Every entry in this file is a machine-learned estimate of what the listed functional would return, not a calculated or measured result. Some random noise has been added.

We consider the Mnᵢ-Fᵢ associate in theta-Al₂O₃, for which the ML-estimated HSE06 association energy (> 0 is attractive) for neutral defects is 5.0 eV.
Based on ML-estimated HSE06, the binding energy (positive = bound) for neutral defects for the tungsten–hafnium complex (Wᵢ–Hfᵢ) in Si is estimated at 0.95 eV.
For the segregation energy per dopant atom for the Y2In (relaxed from COD 1539401)/SiGe(001) interface with Sc at an interstitial site (remark: an idealized interface), the ML-estimated r²SCAN value is -3.48 eV.
The ML-estimated HSE06 result for the binding energy (positive if they attract) (between neutral defects) of the P_Zn-H_i complex in zinc-blende ZnSe is 2.7 eV.
With ML-estimated HSE06, the pairing energy (positive = bound) for neutral pair from neutral constituents for a Cl interstitial complexed with a vanadium interstitial in Si-I is about 0.4 eV.
With exchange and correlation described by ML-estimated r²SCAN, the segregation energy (minimum dopant energy over interface sites minus its energy within the semiconductor) for the Cr interstitial located at the Si(001)/a-Zr0.9Y0.1O1.95 boundary (remark: an idealized interface; a learned potential made the glass) is 0.6 eV.
When an interface between Yb and Si(001) containing Mg at a site normally held by Si (remark: an idealized interface) is treated with ML-estimated r²SCAN, the best-site segregation energy (interface minus semiconductor interior) is -2.7 eV.
